- triclinic MgNdP2O7 in P-1: ML-r2SCAN+U mean phonon frequency 482 cm-1
- Sn3As4Pd2Au3C4 in Cmc21: ML-r²SCAN states at Fermi level with spin-orbit coupling 0.242 per eV per atom
- rhombohedral Sr2SeBr2 in R-3m: ML-r2SCAN shifted to the HSE06 gap + SOC predicted onset above band gap 0.351 eV
- HgPuS4 in P21/c: ML-r2SCAN shifted to the HSE06 gap birefringence at long wavelengths 0.31
- monoclinic RbReO3Se in P21/c: ML-r2SCAN shifted to the HSE06 gap efficiency of an ideal solar cell 0.5 μm thick by direct absorption 1.1 %
- orthorhombic Y3Ca3IrPtCu in Pmmm: ML-r²SCAN lowest plasma frequency 2.08 eV
- orthorhombic Ti2Mn7Tl2S14O7 in Pnma: ML-r²SCAN Curie Weiss temperature -150 K
- orthorhombic LaIrZn2Cu in Imm2: ML-r²SCAN cohesive energy with spin-orbit coupling 3.78 eV/atom
- orthorhombic RbY2Cu3S5 in Cmcm: ML-r2SCAN and r2SCAN+rVV10 refractive index 2.65
- amorphous Si36Ga13Te51: ML-r2SCAN+rVV10 (remark: a learned potential made the glass) mean bond length 2.526 Å
- trigonal MgCo2WSe7 in P3m1: ML-r2SCAN+rVV10 hole mass (in the ab plane) 1.47 m_e
- orthorhombic ScAl4P5 in Cmc21: ML-r²SCAN predicted least direct gap 1.78 eV